Values estimated by a neural network (not first-principles results).

Crystal; Space group; System; Theory; Remark; Result
rhombohedral Ba2Ni(AlO3)2; #166; -; ML-r2SCAN+U; -; electron mass (in the ab plane) 7 m_e
ScPd on F-terminated diamond(110); -; -; ML-r2SCAN with HSE06 band edges; this method failed a lab check; hole barrier 4.6 eV
triclinic Na4DySc3Cl16 (sodium dysprosium scandium chloride); #2; for T = 300 K; ML-r2SCAN+rVV10; -; lattice thermal conductivity in 100 nm grains 0.6 W/(m K)
monoclinic Y3AsSe2; #12; -; ML-r²SCAN; -; predicted band gap with spin-orbit coupling 0.0 eV
hexagonal K3Y2Cl9 (potassium yttrium chloride); #194; -; ML-r2SCAN+SOC; -; valence spin splitting coefficient α 0.000 eV Å
B-terminated ZrB2 (0001)–Ir (111) interface; -; -; ML-r2SCAN+rVV10; -; spacing 1.9 Å
Ca4Ga(CN2)N3; P21/c; -; ML-r2SCAN+SOC; -; valence spin splitting 0.0 meV
triclinic Y2ScAs3S12; #2; -; ML-r2SCAN+rVV10 shifted to the HSE06 gap; -; efficiency of an ideal solar cell 0.5 μm thick by direct absorption 8 %
trigonal Y-Mg-Au-Al compound YMgAu2Al2; #164; -; ML-r²SCAN; -; states at Fermi level 0.43 per eV per atom
La2Sr8Ir; C2/m; -; ML-r²SCAN; -; hydrostatic bulk modulus 14 GPa
BaAlGe; P3m1; -; ML-r²SCAN; -; Poisson ratio 0.19
tetragonal zinc silicon arsenide (ZnSiAs2); #122; -; ML-r2SCAN+rVV10 shifted to the HSE06 gap; -; efficiency of an ideal solar cell 0.5 μm thick by direct absorption 15 %